Task: estimate the ML-r2SCAN meta-GGA result for VAgO3 [C2/c].
Answer: ε_inf 4.79

Q: What does ML-r2SCAN+rVV10 give for the (114) surface of Mg4Bi2O [I4/mmm]?
A: The surface energy σ is 0.68 J/m^2.

Q: What does ML-HSE06+SOC give for In0.3125Ga0.6875As/AlP0.75Sb0.25 on GaAs(110) (remark: this method failed a lab check)?
A: The band offset VBM(first layer) − VBM(second layer) is 0.50 eV.

Q: What does ML-r2SCAN meta-GGA give for aluminum arsenide (001) with a NbNi3 overlayer?
A: The interface energy per unit area is 1.03 J/m^2.

Q: What does ML-r2SCAN with HSE06 band edges give for substitutional oxygen on the phosphorus site in CuCaP [P63/mmc] (remark: further charges may be stable)?
A: The (0/-) defect level above the top of the valence band is 0.20 eV.

Task: estimate the ML-r2SCAN meta-GGA result for C5H16CrN2O4 [P-1].
Answer: mh 24.5 mₑ

Q: What does ML-HSE06 hybrid DFT give for GaLiSiO4 [Imma]?
A: The predicted electronic band gap is 6.31 eV.

Task: estimate the ML-r2SCAN with hybrid band edges result for an ErO0.91N0.39/ML tungsten diselenide stack (remark: a learned potential made the glass; this method failed a lab check; 4f levels left out).
Answer: band offset CBM(insulator) − CBM(semiconductor) 2.14 eV

Task: estimate the ML-r2SCAN meta-GGA result for a (210)-oriented surface of SnPd2Er [Pnma].
Answer: surface energy σ 1.22 J/m^2

Task: estimate the ML-r2SCAN with HSE06 band edges result for S on F's site in BaSr2F6 [I4/mmm] (remark: further charges may be stable).
Answer: (0/-) defect level above the top of the valence band 4.78 eV

Q: What does ML-r2SCAN with hybrid band edges give for a Hf0.6Ge0.4O1.71N0.19/silicon stack (remark: a learned potential made the glass; this method failed a lab check)?
A: The band offset CBM(insulator) − CBM(semiconductor) is 1.12 eV.

Task: estimate the ML-HSE06 hybrid DFT result for CoMg2Sb2O8 [Cmce].
Answer: predicted electronic band gap 2.62 eV